Estimates for ideal, clean interfaces

{"compound": "NiGe(011)/Sc(0001) interface", "method": "ML-estimated r2SCAN+rVV10", "remark": "this method has passed no lab check, and failed one on pairs that react", "work of separation (WoS) [J m-2]": 3.73}
{"compound": "Cmc21 WP2(021) on Fm-3m TiN(100)", "method": "ML-estimated r2SCAN+rVV10", "work of interfacial separation [J m-2]": 1.68}
{"compound": "cubic NdSe(100) on trigonal BaMg2Sb2(0001)", "method": "ML-estimated r2SCAN+rVV10", "remark": "this method failed a lab check: work of separation", "work of interfacial separation [J m-2]": 0.84}
{"compound": "hexagonal Zr5Ge3(10-10) on cubic Li2Te(110)", "method": "ML-estimated r2SCAN+rVV10", "remark": "this method failed a lab check: work of separation", "work of interfacial separation [J m-2]": 1.43}
{"compound": "Fm-3m HgPo(100) on R-3m NaLuS2(10-14)", "method": "ML-estimated r2SCAN+rVV10", "remark": "this method failed a lab check: work of separation", "work of interfacial separation [J m-2]": 0.51}
{"compound": "cubic TiRu(110) on orthorhombic TcP3(100)", "method": "ML-estimated r2SCAN+rVV10", "remark": "this method failed a lab check: work of separation", "work of interfacial separation [J m-2]": 3.53}
{"compound": "Im-3m Nb(110) on Pm-3m SrHg(110)", "method": "ML-estimated r2SCAN+rVV10", "work of interfacial separation [J m-2]": 2.01}
{"compound": "Pnma Bi2S3(100) on F-43m YPtSb(110)", "method": "ML-estimated r2SCAN+rVV10", "work of interfacial separation [J m-2]": 0.98}
{"compound": "bcc V(110) on orthorhombic Ca2SiO4(100)", "method": "ML-estimated r2SCAN+rVV10", "remark": "this method failed a lab check: work of separation", "work of interfacial separation [J m-2]": 1.13}
{"compound": "R-3m LaSb5O12(10-14) on I-42d CuBSe2(110)", "method": "ML-estimated r2SCAN+rVV10", "work of interfacial separation [J m-2]": 0.86}
{"compound": "tetragonal Pb2ZrTiO6(110) [perovskite (100)] on rhombohedral CuInO2(01-12)", "method": "ML-estimated r2SCAN+rVV10", "work of interfacial separation [J m-2]": 1.11}
{"compound": "cubic CuI(110) on tetragonal CdSnAs2(110)", "method": "ML-estimated r2SCAN+rVV10", "work of interfacial separation [J m-2]": 0.81}
{"compound": "hexagonal PtSn(10-10) on hexagonal YGa2(11-20)", "method": "ML-estimated r2SCAN+rVV10", "work of interfacial separation [J m-2]": 1.71}
{"compound": "cubic PrB6(111) on rhombohedral Ni3C(01-12)", "method": "ML-estimated r2SCAN+rVV10", "work of interfacial separation [J m-2]": 3.16}
{"compound": "BeAl2O4(100)/CuAu(101) interface", "method": "ML-estimated r2SCAN+rVV10", "remark": "this method failed a lab check: a work of adhesion's change between two substrates", "work of separation (WoS) [J m-2]": 1.34}
{"compound": "Pm-3m FeCo(110) on Pm-3m BaNbO3(100)", "method": "ML-estimated r2SCAN+rVV10", "work of interfacial separation [J m-2]": 2.71}
{"compound": "hexagonal NbN(10-10) on cubic ZnS(110)", "method": "ML-estimated r2SCAN+rVV10", "remark": "this method failed a lab check: work of separation", "work of interfacial separation [J m-2]": 0.35}
{"compound": "α-Ti2Se(110) on cubic Co2MnSi(110)", "method": "ML-estimated r2SCAN+rVV10", "work of interfacial separation [J m-2]": 3.35}
{"compound": "fcc Rh(110) on tetragonal BaMoO4(001)", "method": "ML-estimated r2SCAN+rVV10", "remark": "this method failed a lab check: work of separation", "work of interfacial separation [J m-2]": 1.17}
{"compound": "cubic Ti2C(100) on cubic KCl(100)", "method": "ML-estimated r2SCAN+rVV10", "remark": "this method failed a lab check: work of separation", "work of interfacial separation [J m-2]": 0.47}
{"compound": "orthorhombic ZrGe2(010) on cubic ZrB12(111)", "method": "ML-estimated r2SCAN+rVV10", "work of interfacial separation [J m-2]": 4.14}
{"compound": "L10 NbIr(101) on hexagonal MoN(10-10)", "method": "ML-estimated r2SCAN+rVV10", "work of interfacial separation [J m-2]": 4.03}
{"compound": "orthorhombic CaAg(010) on D03 LaMg3(111)", "method": "ML-estimated r2SCAN+rVV10", "work of interfacial separation [J m-2]": 1.38}
{"compound": "cubic ScAl3(110) on orthorhombic SiSe2(110)", "method": "ML-estimated r2SCAN+rVV10", "remark": "this method failed a lab check: work of separation", "work of interfacial separation [J m-2]": 0.67}